Estimates, from a fitted model

We take the ML-estimated elastic constant C12 of ZnGe3F14 to be 11.2 GPa.
We take the ML-estimated elastic constant C12 of TeI6 to be 12.8 GPa.
We take the ML-estimated elastic constant C12 of TmSb3 to be 59 GPa.
We take the ML-estimated elastic constant C12 of Bi3Mn4O15P to be 58 GPa.